Estimates, from a fitted model

Columns: ML-estimated Debye temperature θ_D [K]; ML-estimated nanoindentation hardness [GPa]; ML-estimated enthalpy of formation [eV/atom]; ML-estimated Young's modulus [gigapascals]
W3Sb7 (tungsten antimonide) = 269 4.2 0.06 155
Mn2P2O = 450 7.7 -0.98 163
TlFeS (thallium iron sulfide) = 181 1.6 -0.33 51
Nb-Pd-Pb compound Nb2Pd2Pb = 227 4.1 -0.26 133
ScPtAs = 288 5.7 -1.19 145
Ge29Ru71 = 375 7.3 -0.11 245
PtRhNi2Sb2 = 261 3.1 -0.37 144
CaDyAgS3 (calcium dysprosium silver sulfide) = 274 2.2 -1.82 80
RbCOP = 182 2.1 -0.89 18.7
Ce2Re3Ge5 (cerium rhenium germanide) = 268 6.3 -0.50 164
Gd-Tl-Pb compound GdTl2Pb = 126 0.8 -0.37 42.1
Tb2Sc4SnS11 (terbium scandium tin sulfide) = 328 3.8 -1.93 94
Sc(Al2Se)4 = 337 3.3 -0.61 84
SmSbS = 262 2.6 -1.64 96
YCdGa3Fe6Pb6 = 236 3.2 -0.04 99
LaYSeSO = 280 4.0 -3.02 100
K0.92Rb0.08NiF3 (potassium rubidium nickel fluoride) = 464 2.0 -2.62 102
Mn0.43Ge0.57Se0.3Te0.7 = 201 1.7 -0.36 50.0
CaAg2SnS4 = 189 1.5 -0.83 34.1
Pr0.98Al0.0486Sb0.7614Te1.21 = 217 2.4 -1.35 79
MnP10 (manganese phosphide) = 438 6.2 -0.17 108
Ag13TeO6 = 158 1.0 -0.24 37.1
TaSe0.51Te1.49 = 163 2.0 -0.55 60
Hf4Ni2O (hafnium nickel oxide) = 237 9 -1.15 180
PrOsSe4 (praseodymium osmium selenide) = 211 2.8 -0.99 72
Dy6CoS2 = 222 3.6 -1.02 89
Ir2Ni3B = 339 7.7 -0.17 245
SrP2N6O19 = 271 1.4 -0.94 25.2
YPtAl5 = 442 6.3 -0.68 172
Ag3Mg2SbO6 = 355 5.4 -1.61 115
La-V compound LaV13 = 328 4.6 0.02 99
YGeTe3 = 176 1.7 -0.85 38.9